Surrogate-model predictions

At the surrogate r²SCAN+rVV10 level, orthorhombic InOF(100) with a CaCu5-type YCo5(0001) overlayer (remark: this method failed a lab check: work of separation) shows a work of separation of 2.43 J/m².
According to surrogate r²SCAN+rVV10, trigonal Ag2BaS2(0001) with a fcc Ag(111) overlayer (remark: this method failed a lab check: work of separation) has a work of separation of 1.14 J/m².
At the surrogate r²SCAN+rVV10 level, hexagonal ZnS(10-10) with a cubic BaF2(111) overlayer shows a work of separation of 0.45 J/m².
At the surrogate r²SCAN+rVV10 level, fluorite ThO2(111) with a rhombohedral Bi2Se3(0001) overlayer shows a work of separation of 0.5 J/m².
At the surrogate r²SCAN+rVV10 level, hexagonal CdSe(0001)B with a tetragonal FeGa3(111) overlayer shows a work of separation of 1.39 J/m².
According to surrogate r²SCAN+rVV10, the K(110)/MoB2(10−14) (rhombohedral MoB2 structure) interface (remark: this method has passed no lab check, and failed one on pairs that react) has a work of separation of 1.3 J/m².
At the surrogate r²SCAN+rVV10 level, cubic InSb(100) with a cubic ScPtSb(110) overlayer shows a work of separation of 1.28 J/m².
At the surrogate r²SCAN+rVV10 level, the La(001)/MgAl2O4(001) (spinel structure) interface (remark: this method failed a lab check: a work of adhesion's change between two substrates) shows a work of separation of 0.72 J/m².
According to surrogate r²SCAN+rVV10, tetragonal Zr3Te(101) with an α-Ga(111) overlayer has a work of separation of 2.74 J/m².
At the surrogate r²SCAN+rVV10 level, rhombohedral RbTmS2(0001) with a tetragonal TeO2(110) overlayer shows a work of separation of 0.86 J/m².
At the surrogate r²SCAN+rVV10 level, hexagonal WC(10-10) with a CsCl-type NdHg(110) overlayer shows a work of separation of 2.82 J/m².
According to surrogate r²SCAN+rVV10, I4/mmm In(001) on C2/c BiO2(11-1) (remark: this method failed a lab check: work of separation) has a work of separation of 2.17 J/m².
At the surrogate r²SCAN+rVV10 level, SiO2(001) (P41212) with a β-ThCl4(101) overlayer shows a work of separation of 1.18 J/m².
At the surrogate r²SCAN+rVV10 level, hexagonal Y5Ge3(0001) with a hexagonal Nb4AlC3(0001) overlayer shows a work of separation of 3.19 J/m².
According to surrogate r²SCAN+rVV10, cubic CsBr(110) with a rhombohedral Sb2Te3(0001) overlayer has a work of separation of 0.23 J/m².
According to surrogate r²SCAN+rVV10, P4/mmm MnIr(110) on P63/mmc YSF(0001) (remark: this method failed a lab check: work of separation) has a work of separation of 1.13 J/m².